According to ML-r²SCAN, Al2Zn2CaN4 (Cm) has a static dielectric constant of 14.7. At the ML-r2SCANh level, ZnRa2TeO6 (Fm-3m) shows a static dielectric constant of 17.4. According to ML-r2SCAN+U and HSE06, Cs2Mn(BaO4)2·2H2O (P-1) has a static dielectric constant of 8.4. At the ML-r2SCAN and r2SCAN+rVV10 level, Zn3NbI3Br6 (P42/m) shows a static dielectric constant of 5.93. According to ML-r²SCAN, YAlB2O6 (R-3) has a static dielectric constant of 10.7. At the ML-r²SCAN level, Y4BaSi5O17 (P21/m) shows a static dielectric constant of 10.0. At the ML-r²SCAN level, lanthanum gallate (LaGaO3) (P1) shows a static dielectric constant of 23.2. According to ML-r²SCAN, Zr16ScLu15O56 (C2) has a static dielectric constant of 17.4. According to ML-r2SCAN+rVV10, Cu2BaGeSe4 (Cm) has a static dielectric constant of 12.6. According to ML-r2SCAN and HSE06, VCd4Li3S8 (C2/c) has a static dielectric constant of 14.8. At the ML-r2SCAN+U and HSE06 level, Nb2CaO4 (P21/c) shows a static dielectric constant of 13.1. At the ML-r2SCAN+rVV10 and PBEsol+U level, Ga3LiTe5 (P213) shows a static dielectric constant of 14.4.